Values estimated by a neural network for real and hypothetical materials:

ML-DFT-r2SCAN predicts that amorphous Sn52Si21Ga4Bi23 (remark: a learned potential made the glass) has a static dielectric constant of 25.6.
ML-DFT-r2SCAN predicts that Ni0.41B0.06N0.44H0.09 glass (2.639 g/cc) (remark: a learned potential made the glass) has a static dielectric constant of 14.3.
ML-DFT-r2SCAN predicts that amorphous Al66Y34 oxynitride with 15% N (remark: a learned potential made the glass) has a static dielectric constant of 12.5.
ML-DFT-r2SCAN predicts that aluminum hafnium silicon oxynitride glass (Hf/(Al+Hf+Si) = 0.32, Si/(Al+Hf+Si) = 0.14, N/(N+O) = 0.2) (remark: a learned potential made the glass) has a static dielectric constant of 12.1.
ML-DFT-r2SCAN gives Hf0.49Sr0.37Ti0.14O1.63 glass (remark: a learned potential made the glass) a static dielectric constant of 16.1.
ML-DFT-r2SCAN gives Ti0.78Ge0.22O2 glass (remark: a learned potential made the glass) a static dielectric constant of 21.8.
ML-DFT-r2SCAN gives amorphous Se8S92 (remark: a learned potential made the glass) a static dielectric constant of 4.74.
ML-DFT-r2SCAN predicts that amorphous Al47La28Zr19Hf6 oxynitride with 23% N (remark: a learned potential made the glass) has a static dielectric constant of 18.0.
ML-DFT-r2SCAN gives amorphous Sr64Nb36 oxide (remark: a learned potential made the glass) a static dielectric constant of 14.5.
ML-DFT-r2SCAN predicts that amorphous Al75Ca21Co4 oxynitride with 62% N (remark: a learned potential made the glass) has a static dielectric constant of 11.2.
ML-DFT-r2SCAN gives amorphous Sn81In19 oxide (remark: a learned potential made the glass) a static dielectric constant of 14.9.
ML-DFT-r2SCAN predicts that amorphous Al61Zr21B15Ca3 oxide (remark: a learned potential made the glass) has a static dielectric constant of 10.8.
ML-DFT-r2SCAN gives silicon aluminum oxynitride glass (Al/(Si+Al) = 0.21, N/(N+O) = 0.5) (remark: a learned potential made the glass) a static dielectric constant of 7.07.
ML-DFT-r2SCAN gives Nb0.66Zr0.34O2.33 glass (remark: a learned potential made the glass) a static dielectric constant of 23.1.
ML-DFT-r2SCAN predicts that amorphous La44Mg34Zn14In8 oxide (remark: a learned potential made the glass) has a static dielectric constant of 19.2.
ML-DFT-r2SCAN gives Si0.08As0.35Te0.57 glass (remark: a learned potential made the glass) a static dielectric constant of 20.8.
ML-DFT-r2SCAN gives Zn0.82Zr0.13Ge0.05O1.18 glass (remark: a learned potential made the glass) a static dielectric constant of 14.3.
ML-DFT-r2SCAN gives amorphous Sn65Ge18In17 oxide (remark: a learned potential made the glass) a static dielectric constant of 14.0.
ML-DFT-r2SCAN predicts that In0.84Hf0.09Zn0.07O1.51 glass (remark: a learned potential made the glass) has a static dielectric constant of 16.7.
ML-DFT-r2SCAN predicts that hafnium aluminum silicon oxynitride glass (Al/(Hf+Al+Si) = 0.21, Si/(Hf+Al+Si) = 0.19, N/(N+O) = 0.5) (remark: a learned potential made the glass) has a static dielectric constant of 17.8.
ML-DFT-r2SCAN predicts that amorphous Hf50Al46Y4 oxide (remark: a learned potential made the glass) has a static dielectric constant of 14.5.
ML-DFT-r2SCAN gives Si0.54W0.23Ca0.17Zr0.06O2.06 glass (remark: a learned potential made the glass) a static dielectric constant of 6.97.
ML-DFT-r2SCAN predicts that Sn0.86Al0.14O1.93 glass (remark: a learned potential made the glass) has a static dielectric constant of 14.1.
ML-DFT-r2SCAN gives Ta0.71La0.29O2.21 glass (remark: a learned potential made the glass) a static dielectric constant of 19.8.